Estimated by a model fitted to DFT

* molybdenum(110)/spinel-type zinc aluminate (001): ML-predicted r2SCAN+rVV10 (remark: this method failed a lab check: a work of adhesion's change between two substrates) work of separation (WoS) 1.72 J/m2
* AgMg(110) on NbN(001) (rock salt structure): ML-predicted r2SCAN+rVV10 (remark: this method has passed no lab check, and failed one on pairs that react) work of separation (WoS) 1.43 J/m2
* cubic Ti$_3$InN(100)/cubic MgAu(110) interface: ML-predicted r2SCAN+rVV10 work of interfacial separation 2.14 J/m2
* hexagonal hafnium diboride (0001)/tetragonal calcium hydride bromide (001) interface: ML-predicted r2SCAN+rVV10 (remark: this method failed a lab check: work of separation) work of interfacial separation 0.43 J/m2
* tetragonal Nb$_4$O$_5$(201)/trigonal barium zincate (10$\bar{1}$0) interface: ML-predicted r2SCAN+rVV10 (remark: this method failed a lab check: work of separation) work of interfacial separation 1.9 J/m2
* I-42m Zr3GeO8(001) on P4/nmm Ba2OTe(001): ML-predicted r2SCAN+rVV10 work of interfacial separation 0.67 J/m2
* tetragonal pentamolybdenum trisilicide (100)/tetragonal Zr$_3$GeO$_8$(001) interface: ML-predicted r2SCAN+rVV10 (remark: this method failed a lab check: work of separation) work of interfacial separation 1.56 J/m2
* cubic tetrairon nitride (110)/cubic gallium phosphide (110) interface: ML-predicted r2SCAN+rVV10 (remark: this method failed a lab check: work of separation) work of interfacial separation 2.64 J/m2
* hafnium oxide (010) [Pbca]/cubic rubidium hexachlorostannate (100) interface: ML-predicted r2SCAN+rVV10 work of interfacial separation 0.38 J/m2
* cubic trinickel silicide (100)/cubic strontium sulfide (100) interface: ML-predicted r2SCAN+rVV10 (remark: this method failed a lab check: work of separation) work of interfacial separation 1.43 J/m2
* cubic trinickel silicide (110)/orthorhombic lanthanum yttrium oxide (100) interface: ML-predicted r2SCAN+rVV10 (remark: this method failed a lab check: work of separation) work of interfacial separation 2.2 J/m2
* strontium(001)/TaN-terminated tantalum nitride (10$\bar{1}$1) (tungsten carbide type): ML-predicted r2SCAN+rVV10 (remark: this method has passed no lab check, and failed one on pairs that react) work of separation (WoS) 1.96 J/m2
* hexagonal molybdenum mononitride (11$\bar{2}$0)/cubic germanium(110) interface: ML-predicted r2SCAN+rVV10 (remark: this method failed a lab check: work of separation) work of interfacial separation 2.3 J/m2
* hexagonal osmium(10$\bar{1}$0)/orthorhombic chromium monoboride (010) interface: ML-predicted r2SCAN+rVV10 work of interfacial separation 5.81 J/m2
* cubic lithium(110)/tetragonal dihafnium silicide (001) interface: ML-predicted r2SCAN+rVV10 work of interfacial separation 2.04 J/m2
* tetragonal AgYTe$_2$(101)/trigonal Li$_2$CeP$_2$(0001) interface: ML-predicted r2SCAN+rVV10 work of interfacial separation 0.48 J/m2
* hexagonal copper(II) sulfide (0001)/tetragonal cobalt distannide (100) interface: ML-predicted r2SCAN+rVV10 work of interfacial separation 1.38 J/m2
* P-6m2 WN(10-10) on P6/mmm LaGa2(10-11): ML-predicted r2SCAN+rVV10 work of interfacial separation 1.84 J/m2
* Cmc21 MoP2(010) on Pmn21 Cu3PSe4(010): ML-predicted r2SCAN+rVV10 (remark: this method failed a lab check: work of separation) work of interfacial separation 0.58 J/m2
* tetragonal niobium arsenide (001)/tetragonal zirconium silicon sulfide (001) interface: ML-predicted r2SCAN+rVV10 work of interfacial separation 3.04 J/m2
* Pm-3m MgAu(111) on Pm-3m YB6(110): ML-predicted r2SCAN+rVV10 work of interfacial separation 2.31 J/m2
* hexagonal Ta$_4$AlC$_3$(0001)/cubic Nb$_3$Pt(100) interface: ML-predicted r2SCAN+rVV10 work of interfacial separation 5.18 J/m2
* orthorhombic Ba$_3$P$_4$(100)/tetragonal lead titanate (100) interface: ML-predicted r2SCAN+rVV10 work of interfacial separation 0.89 J/m2
* cubic lanthanum(111)/hexagonal Pt$_2$Ge(10$\bar{1}$1) interface: ML-predicted r2SCAN+rVV10 work of interfacial separation 3.91 J/m2